Approximate values: calculated results with some random noise added.

Entry for C2/m HgCdO2(100) on P-3m1 Li2CeN2(0001): approximate r2SCAN+rVV10 with HSE06 band edges valence band offset of HgCdO₂ with respect to Li₂CeN₂ = about -0.98 eV.
Approximate r2SCAN with HSE06 band edges predicts the n-type SBH for F-terminated diamond(001) contacted by VAu₂ (remark: this method failed its lab check) to be 1.3 eV.
In the case of InP/In₀.₆₂₅Al₀.₃₇₅As₀.₁₈₇₅P₀.₈₁₂₅, coherently strained to (001)-oriented InP, the conduction band offset of In₀.₆₂₅Al₀.₃₇₅As₀.₁₈₇₅P₀.₈₁₂₅ with respect to InP from approximate HSE06+SOC is 0.19 eV.
The approximate HSE06+SOC number for the conduction band offset of Al₀.₃₇₅Ga₀.₆₂₅As with respect to In₀.₇₅Al₀.₂₅P of In0.75Al0.25P/Al0.375Ga0.625As on GaAs(001) is 0.21 eV.
Using approximate r2SCAN+rVV10, we find that the interfacial work of separation for GeAs₂ in bilayer form is about 0.18 J/m^2.
For reference, the approximate r2SCAN meta-GGA average segregation energy per defect for a (10-13) GB in Ru modeled in a 2-fold cell with one atom missing at the spacious site and another at the tight site is -0.1 eV.
With the approximate r2SCAN meta-GGA functional, the maximum E_saddle among steps that move the dopant for vacancy-mediated Sn diffusion on the B sublattice in zinc-blende boron arsenide (-2 charge state) (remark: The r2SCAN search in 216 sites also met a path whose top is at only about 3.6 eV) works out to 1.71 eV.
For a Ga-for-Sn substitution neighboring an O vacancy in alpha-stannous oxide (P4/nmm, #129), the association energy for neutral defects (positive = bound) expected from approximate HSE06 hybrid DFT is 0.4 eV.
When vacancy-mediated S diffusion on the As sublattice in zinc-blende aluminum arsenide (-2 charge state) is treated with approximate HSE06 hybrid DFT, the Em (3D) is about 2.36 eV.
The approximate r2SCAN (VASP, relaxed) segregation energy relative to the bulk for S for Si in plane 3 (site 1, with 4 Si as neighbours) at a contact of amorphous Ti0.50Si0.50 on Si, wide sample 7 is about -2.03 eV.
Going by approximate r2SCAN meta-GGA, the Em (3D) for In migration by the vacancy mechanism in Al (Fm-3m, fcc, on Al's site, paired with a vacancy of Al) should be about 0.9 eV.
Density functional theory with approximate HSE06 hybrid DFT puts the dopant segregation energy (interface minus Si bulk) for Sn in place of Ge or Si at the interface of Ge on Si(001) (1.69×10¹⁴ per cm²) at -0.01 eV.
The approximate r2SCAN+rVV10 with HSE06 band edges value of the conduction band offset of WSi₂N₄ with respect to GaSe for WSi₂N₄/GaSe bilayer is about 0.2 eV.
With exchange and correlation described by approximate HSE06 hybrid DFT, the association energy for Fermi level at the host's own trapped hole's level (positive = bound) for C on O's site next to Ge on Ga's site in β-Ga2O3 (C2/m) (remark: the host may rearrange around C_O–Ge_Ga(+7); C_O–Ge_Ga(+7) may not be converged; C_O(+5) may not be converged) is -0.5 eV.
Within approximate r2SCAN meta-GGA, the association energy for Ge_{Zr}× + Y_{Zr}′ ⇌ (Ge_{Zr}-Y_{Zr})′ (positive = bound) for a Ge-for-Zr substitution neighboring an Y-for-Zr substitution in monoclinic zirconium dioxide comes to about 0.4 eV.
Going by approximate r2SCAN meta-GGA, the solute-vacancy binding energy (positive when binding is favorable) for vacancy-mediated W diffusion on the Ag sublattice in fcc elemental silver (remark: The lowest form has the vacancy as far from the guest as the definition allows, so they may repel, and be kept together only by the definition) should be about 0.10 eV.
Result for Ca on Hf's site next to S on O's site in monoclinic HfO2 (P21/c), approximate r2SCAN meta-GGA level, association energy for Ca_{Hf}′′ + S_{O}•• ⇌ (Ca_{Hf}-S_{O})× (positive = bound): about 2.2 eV.
